{"compound": "glassy As₃₄Ge₁₃Se₅₃", "method": "ML-HSE06", "remark": "a learned potential made the glass", "estimated electronic band gap ignoring tail states [eV]": 2.16}
{"compound": "NaCa3GaSb2Te2", "space_group": "P21/c", "method": "ML-r2SCAN", "remark": "without LO-TO splitting", "highest Γ-point phonon frequency [1/cm]": 241}
{"compound": "K2Li4AsSb", "space_group": "Pmm2", "method": "ML-r2SCAN", "hole eff. mass [m0]": 0.53}
{"compound": "HfSiTe4", "space_group": "Cmc21", "method": "ML-r2SCAN+rVV10", "direction-averaged phonon thermal conductivity of the isotopically pure crystal at 300 K from the Boltzmann transport equation with r2SCAN [W/mK]": 4.1}
{"compound": "Ra3Er2O5Cl2", "space_group": "I4/mmm", "method": "ML-r2SCAN", "remark": "4f levels left out", "estimated E_gap [eV]": 4.28}
{"compound": "WReN₂(0001) surface", "space_group": "P3̄m1", "method": "ML-r2SCAN", "work function [eV]": 6.34}
{"compound": "ScHfN2", "space_group": "I41/amd", "system": "neutral N vacancy, N-rich", "method": "ML-r2SCAN", "formation energy [eV]": 4.37}
{"compound": "Zn₀.₆₈₇₅Mg₀.₃₁₂₅S₀.₄₃₇₅Se₀.₅₆₂₅/GaP interface (substrate: GaAs(001))", "method": "ML-HSE06 with spin–orbit coupling", "remark": "this method failed a lab check", "CBO (second layer relative to the first layer) [eV]": -0.16}
{"compound": "ScNi12", "space_group": "I4/mmm", "method": "ML-r2SCAN", "ω_p [eV]": 4.05}
{"compound": "Sr₆Mg₇H₂₆", "space_group": "C2/m", "method": "ML-r2SCAN", "hole eff. mass [m0]": 1.59}
{"compound": "Rb4Th2(P2Se6)3", "space_group": "P-1", "system": "P vacancy, in the growth that favours it most", "method": "ML-r2SCAN+rVV10 with HSE06 band edges", "remark": "further charges may be stable", "defect formation energy with E_F halfway between the VBM and CBM [eV]": 1.21}
{"compound": "glassy Si₀.₆₃Na₀.₂₄Y₀.₁₃O₁.₅₇₅", "method": "ML-r2SCAN+rVV10", "remark": "a learned potential made the glass", "E_form [eV/atom]": -3.00}